Machine-learning estimates, not calculations

Calculations on a film of Pt(100) [Fm-3m] on Ba5Sb4(100) [Cmce] with ML-r2SCAN+rVV10 (remark: this method failed a lab check: work of separation) yield an interface separation energy of 3.1 J m⁻². With ML-r2SCAN+rVV10, we obtain for a film of LaZn5(10-10) [P6/mmm] on SrO(100) [Fm-3m] (remark: this method failed a lab check: work of separation) an interface separation energy of 0.9 J m⁻². Calculations on a film of Co2FeAl(111) [Fm-3m] on FeNi3(100) [Pm-3m] with ML-r2SCAN+rVV10 yield an interface separation energy of 4.7 J m⁻². Calculations on Ca(111) bonded to SrO-terminated SrTiO3(001) (cubic perovskite type) with ML-r2SCAN+rVV10 (remark: this method failed a lab check: a work of adhesion's change between two substrates) yield a work of interfacial separation per unit area of 0.6 J m⁻².